Estimates for ideal, clean interfaces

Fm-3m ScSe(100) on Pnma CaZrO3(100) by estimated r²SCAN+rVV10 (remark: this method failed a lab check: work of separation) => W_sep 1.01 J/m²
Pm-3m LaPb3 (110) on F-43m gallium arsenide (110) by estimated r²SCAN+rVV10 (remark: this method failed a lab check: work of separation) => W_sep 0.96 J/m²
P6_3mc copper(I) iodide (10-10) on F-43m indium phosphide (111)A by estimated r²SCAN+rVV10 => W_sep 0.59 J/m²
F-43m gallium antimonide (100) on P-42m AgIn5Se8 (001) by estimated r²SCAN+rVV10 => W_sep 0.64 J/m²
zirconium (0001)/Al-terminated titanium aluminum carbide 312 (0001) by estimated r²SCAN+rVV10 (remark: this method has passed no lab check, and failed one on pairs that react) => W_sep 3.48 J/m²
P-3m1 Ni2In3 (0001) on Cmcm zirconium monosilicide (001) by estimated r²SCAN+rVV10 => W_sep 1.99 J/m²
P2_13 ruthenium monosilicide (100) on Ibam Ba2ZnAs2 (010) by estimated r²SCAN+rVV10 => W_sep 1.81 J/m²
P6_3/mmc cobalt (0001) on P-3m1 lanthanum oxide (01-11) by estimated r²SCAN+rVV10 (remark: this method failed a lab check: work of separation) => W_sep 1.32 J/m²
R-3m cesium dichloroiodide (10-11) on I4/mmm lanthanum oxytelluride (103) by estimated r²SCAN+rVV10 => W_sep 1.06 J/m²
Pm-3m BaNbO3 (100) on Pm-3m Pd3Sn (111) by estimated r²SCAN+rVV10 => W_sep 1.6 J/m²
Im-3m K(111) on C2221 Y3TaO7(110) by estimated r²SCAN+rVV10 (remark: this method failed a lab check: work of separation) => W_sep 0.65 J/m²
aluminum (001)/molybdenum monoboride (110) by estimated r²SCAN+rVV10 (remark: this method has passed no lab check, and failed one on pairs that react) => W_sep 3.05 J/m²
P-6m2 niobium nitride (10-11) on Cmcm Y3Ge4 (001) by estimated r²SCAN+rVV10 => W_sep 3.1 J/m²
Fm-3m ScSe(100) on P212121 As2O5(100) by estimated r²SCAN+rVV10 (remark: this method failed a lab check: work of separation) => W_sep 2.98 J/m²
P6_3/mmc titanium (0001) on Pm-3m LaZn (110) by estimated r²SCAN+rVV10 => W_sep 2.8 J/m²
P-62m palladium silicide (10-10) on Fm-3m copper (110) by estimated r²SCAN+rVV10 => W_sep 3.33 J/m²